Approximate values: calculated results with some random noise added.

The predicted ΔE_seg (bulk reference) for Al for Si in plane 1 (site 5, with 2 Ti and 3 Si as neighbours) at a contact of amorphous Ti0.50Si0.50 on Si, wide sample 9, using approximate HSE06 (VASP, unrelaxed), is about -1.34 eV.
When P-doped a-Ti0.50(Si,Ge)0.50/Si0.5Ge0.5 contact sample 6 (dopant on Si site 3, layer 1, coordination: 4 Ti + 2 Si) is treated with approximate r2SCAN (VASP, unrelaxed, k points: 4), the ΔE_seg (bulk reference) is -1.71 eV.
In the approximate r2SCAN (VASP, unrelaxed) description of a substitutional As dopant on the Si site with 7 Ti and 2 Si neighbours (site 3) in an amorphous Ti0.50(Si,Ge)0.50 contact layer on Si0.5Ge0.5 (sample 2), the ΔE_seg (bulk reference) is about -0.89 eV.
What does approximate r2SCAN (VASP, relaxed) give for the ΔE_seg (bulk reference) of carbon replacing silicon at site 6, surrounded by 6 Ti, 1 Ge and 1 Si, in an amorphous Ti0.33(Si,Ge)0.67 film contacting Si0.5Ge0.5 (sample 2)? about -0.7 eV.
The approximate r2SCAN (Ansatz, unrelaxed, spin orbit: False) data give the ΔE_seg (bulk reference) for Si0.5Ge0.5 contacted by amorphous Ti0.50(Si,Ge)0.50 (sample 7) with In in place of Ge at site 3 of plane 2 (neighboring atoms: 1 Ge, 3 Si) as -0.1 eV.
The approximate r2SCAN (VASP, relaxed) ΔE_seg (bulk reference) for the As dopant occupying Si site 1 in plane 1 of an amorphous Ti0.50Si0.50 contact to Si (3 Ti and 3 Si nearest neighbors, sample 11) is about -0.79 eV.
Our approximate HSE06 + spin-orbit coupling estimate of the ΔE_seg (bulk reference) for the As dopant occupying Si site 3 in plane 1 of an amorphous Y0.33Si0.67 contact to Si (1 Y and 4 Si nearest neighbors, sample 3) is about -0.88 eV.
The predicted ΔE_seg (bulk reference) for silicon contacted by amorphous Ti0.50Si0.50 (sample 1) with Ga in place of Si at site 2 of plane 3 (4 neighboring Si atoms), using approximate r2SCAN (VASP, relaxed), is -0.4 eV.
We consider S for Si in plane 2 (site 2, with 1 Ti and 4 Si as neighbours) at a contact of amorphous Ti0.50Si0.50 on Si, sample 26, for which the approximate HSE06 + spin-orbit coupling ΔE_seg (bulk reference) is -1.6 eV.
Modelling an amorphous Ti0.50(Si,Ge)0.50 contact on Si0.5Ge0.5 (sample 4) with B next to 1 Ti, 2 Ge and 1 Si atoms at void site 3 of the film with approximate HSE06 + spin-orbit coupling, one finds that the ΔE_seg (bulk reference) is about -0.81 eV.
For Se for Si in plane 2 (site 1, with 4 Si as neighbours) at a contact of amorphous Ti0.50Si0.50 on Si, sample 14, we find the approximate r2SCAN (VASP, unrelaxed, k points: 4) ΔE_seg (bulk reference) to be -1.4 eV.
At the approximate r2SCAN (VASP, relaxed) level, the ΔE_seg (bulk reference) for Se for Ge in plane 2 (site 2, with 1 Ge and 3 Si as neighbours) at a contact of amorphous Ti0.50(Si,Ge)0.50 on Si0.5Ge0.5, sample 10 is about -1.87 eV.
Property: ΔE_seg (bulk reference); system: sample 2 of the junction between Si0.5Ge0.5 and amorphous Ti0.33(Si,Ge)0.67 with S in place of Ge (atomic layer 1, site 4, first coordination shell: 2 Ti, 2 Ge, 1 Si); approximate r2SCAN (VASP, relaxed) value: about -1.60 eV.
Approximate r2SCAN (Ansatz, unrelaxed, k points: 2) puts the ΔE_seg (bulk reference) for sample 10 of the junction between Si0.5Ge0.5 and amorphous Ti0.50(Si,Ge)0.50 with Al in place of Ge (atomic layer 1, site 2, first coordination shell: 3 Ti, 2 Ge, 1 Si) at -0.2 eV.
